Machine-learning estimates, not calculations

CrO2(100) on top of InGaP2(001) [zincblende (100)] | ML-estimated r2SCAN+rVV10 (remark: this method failed a lab check: work of separation) | work of separation: 0.89 J/m2
YPd3(110) on top of Bi2MgO6(110) | ML-estimated r2SCAN+rVV10 (remark: this method failed a lab check: work of separation) | work of separation: 4.61 J/m2
ScPt3(111) on top of TiTe2(0001) | ML-estimated r2SCAN+rVV10 | work of separation: 1.49 J/m2
MgAg(110) on top of Si(110) | ML-estimated r2SCAN+rVV10 (remark: this method failed a lab check: work of separation) | work of separation: 2.1 J/m2
Pnnm CuSe2(101) on P4/nmm PaAs2(001) | ML-estimated r2SCAN+rVV10 | work of separation: 1.07 J/m2
Pm-3m YPt3(110) on P63/mmc K3Sb(0001) | ML-estimated r2SCAN+rVV10 (remark: this method failed a lab check: work of separation) | work of separation: 1.46 J/m2
Ti2GaN(0001) on top of TmAu(100) | ML-estimated r2SCAN+rVV10 | work of separation: 3.73 J/m2
Be(0001) on top of Ba2ZnO3(010) | ML-estimated r2SCAN+rVV10 (remark: this method failed a lab check: work of separation) | work of separation: 0.65 J/m2
I4/mmm SrGa4(101) on Fddd SrN6(011) | ML-estimated r2SCAN+rVV10 (remark: this method failed a lab check: work of separation) | work of separation: 0.67 J/m2
YPt3(100) on top of ZnGa2O4(110) | ML-estimated r2SCAN+rVV10 (remark: this method failed a lab check: work of separation) | work of separation: 1.85 J/m2
InSb(100) on top of CrSBr(001) | ML-estimated r2SCAN+rVV10 | work of separation: 0.24 J/m2
cubic ZnS(111)B on top of BaZnOS(001) | ML-estimated r2SCAN+rVV10 | work of separation: 0.62 J/m2